Properties predicted by machine learning for real and hypothetical materials (not simulated directly)

ML-HSE06+SOC run on In0.3125Al0.6875As0.3125P0.6875/Al0.375Ga0.625As interface (substrate: GaAs(001)) (remark: this method failed a lab check) finished: band offset VBM(In0.3125Al0.6875As0.3125P0.6875) − VBM(Al0.375Ga0.625As) = -0.5 eV
ML-HSE06+SOC run on Hg0.3125Zn0.6875S/Si interface (substrate: Si0.75Ge0.25(001)) (remark: this method failed a lab check) finished: band offset VBM(Hg0.3125Zn0.6875S) − VBM(Si) = -0.8 eV
ML-HSE06+SOC run on Si0.09375Ge0.90625/AlAs0.3125P0.6875 interface (substrate: GaAs(001)) (remark: this method failed a lab check) finished: band offset VBM(Si0.09375Ge0.90625) − VBM(AlAs0.3125P0.6875) = 1.4 eV
ML-HSE06+SOC run on InAs/In0.375Ga0.625As0.5Sb0.5 interface (substrate: AlAs0.25Sb0.75(001)) (remark: this method failed a lab check) finished: band offset VBM(InAs) − VBM(In0.375Ga0.625As0.5Sb0.5) = -0.3 eV
ML-HSE06+SOC run on In0.375Ga0.625As0.125Sb0.875/Hg0.5Mg0.5S0.5625Se0.4375 interface (substrate: InP(001)) (remark: this method failed a lab check) finished: band offset VBM(In0.375Ga0.625As0.125Sb0.875) − VBM(Hg0.5Mg0.5S0.5625Se0.4375) = 1.9 eV
ML-HSE06+SOC run on In0.3125Al0.125Ga0.5625P/Al0.0625Ga0.9375As on GaAs(110) (remark: this method failed a lab check) finished: band offset VBM(In0.3125Al0.125Ga0.5625P) − VBM(Al0.0625Ga0.9375As) = -0.5 eV
ML-HSE06+SOC run on InAs/Al0.0625Ga0.9375As0.4375Sb0.5625 interface (substrate: InP(001)) (remark: this method failed a lab check) finished: band offset VBM(InAs) − VBM(Al0.0625Ga0.9375As0.4375Sb0.5625) = -0.3 eV
ML-HSE06+SOC run on GaAs0.4375P0.5625/GaAs0.0625Sb0.9375 interface (substrate: InP(001)) (remark: this method failed a lab check) finished: band offset VBM(GaAs0.4375P0.5625) − VBM(GaAs0.0625Sb0.9375) = -0.7 eV
ML-HSE06+SOC run on CdSe/Cd0.5625Mg0.4375S0.5Se0.5 interface (substrate: InAs(110)) (remark: this method failed a lab check) finished: band offset VBM(CdSe) − VBM(Cd0.5625Mg0.4375S0.5Se0.5) = 0.5 eV
ML-HSE06+SOC run on CdTe/In0.25Ga0.75Sb interface (substrate: MgSe0.1875Te0.8125(110)) (remark: this method failed a lab check) finished: band offset VBM(CdTe) − VBM(In0.25Ga0.75Sb) = -0.7 eV
ML-HSE06+SOC run on ZnO/In0.1875Al0.8125N interface (substrate: In0.1875Ga0.8125N(0001)) (remark: this method failed a lab check) finished: band offset VBM(ZnO) − VBM(In0.1875Al0.8125N) = 0.3 eV
ML-HSE06+SOC run on GaAs0.6875P0.3125/InP interface (substrate: InP(001)) (remark: this method failed a lab check) finished: band offset VBM(GaAs0.6875P0.3125) − VBM(InP) = 0.6 eV